Q: What does ML-r²SCAN+rVV10 give for the (110) surface of MgZnS2 (I-42d)?
A: The ionization energy is 6.59 eV.

Q: What does ML-r2SCAN meta-GGA give for a (100) slab of Ga2MnTeS3 (P1, triclinic)?
A: The ionization energy is 5.99 eV.

Task: estimate the ML-r2SCAN meta-GGA result for a (110) slab of Al3AsTe3 (Pmn21, orthorhombic).
Answer: ionization energy 5.49 eV

Task: estimate the ML-r²SCAN+rVV10 result for a (111) slab of PbIn2Cl4 (lead indium chloride) (Pbam, orthorhombic).
Answer: ionization energy 5.58 eV

Q: What does ML-r2SCAN meta-GGA give for a (011) slab of double perovskite NbYSr2O6?
A: The ionization energy is 4.43 eV.

Q: What does ML-r2SCAN meta-GGA give for the (21-31) surface of InGa2AlO6 (R3)?
A: The ionization energy is 6.66 eV.

Task: estimate the ML-r²SCAN+rVV10 result for the (100) surface of GeSnO4 (P21/c).
Answer: ionization energy 8.21 eV

Task: estimate the ML-r2SCAN meta-GGA result for a (100) slab of Bi3Hg3Ga3S4O8 (I-4, tetragonal).
Answer: ionization energy 6.08 eV

Q: What does ML-r2SCAN meta-GGA give for a (001) slab of GaSr2Sb2F (Pnma, orthorhombic)?
A: The ionization energy is 3.61 eV.

Task: estimate the ML-r2SCAN meta-GGA result for a (11-20) slab of CsBiF6 (cesium bismuth fluoride) (R-3, rhombohedral).
Answer: ionization energy 10.06 eV

Task: estimate the ML-r2SCAN meta-GGA result for a (001) slab of Y6BeI12 (yttrium beryllium iodide) (Pm, monoclinic).
Answer: ionization energy 4.05 eV

Task: estimate the ML-r²SCAN+rVV10 result for a (100) slab of Zn3AsBr3 (Pmm2, orthorhombic).
Answer: ionization energy 5.97 eV

Task: estimate the ML-r2SCAN meta-GGA result for a (010) slab of LaScB2O6 (P-1, triclinic).
Answer: ionization energy 6.56 eV

Task: estimate the ML-r2SCAN meta-GGA result for a (100) slab of TlKO (thallium potassium oxide) (Pnma, orthorhombic).
Answer: ionization energy 3.74 eV

Q: What does ML-r2SCAN meta-GGA give for a (01-12) slab of AgOsF6 (silver osmium fluoride) (R-3, rhombohedral)?
A: The ionization energy is 7.71 eV.

Task: estimate the ML-r2SCAN meta-GGA result for a (111) slab of NiO2 (nickel oxide) (Pa-3, cubic).
Answer: ionization energy 6.84 eV